Estimated by a model fitted to DFT

Crystal & Functional & Remark & W_sep [J m-2] \\
\hline
orthorhombic Rb2P3(111) covered by hexagonal AlB2(10-12) & ML-predicted r²SCAN+rVV10 & this method failed a lab check: work of separation & 0.83 \\
Cmcm ScSi(001) on P2/c ScTaO4(110) & ML-predicted r²SCAN+rVV10 & this method failed a lab check: work of separation & 1.41 \\
P21212 Pd7Se4(010) on Pm-3m CoAl(111) & ML-predicted r²SCAN+rVV10 & - & 3.53 \\
antiperovskite Ti3InN(110) covered by hexagonal NbB2(0001) & ML-predicted r²SCAN+rVV10 & - & 6.07 \\
tetragonal Ta5Si3(110) covered by hexagonal Nb5N6(10-12) & ML-predicted r²SCAN+rVV10 & - & 4.02 \\
rhombohedral ZnTiO3(0001) covered by fcc Al(111) & ML-predicted r²SCAN+rVV10 & this method failed a lab check: work of separation & 1.18 \\
orthorhombic Te2SO7(110) covered by tetragonal CdAs2(110) & ML-predicted r²SCAN+rVV10 & - & 0.74 \\
MAX-phase Ti2GaN(0001) covered by monoclinic MoO2(010) & ML-predicted r²SCAN+rVV10 & - & 4.35 \\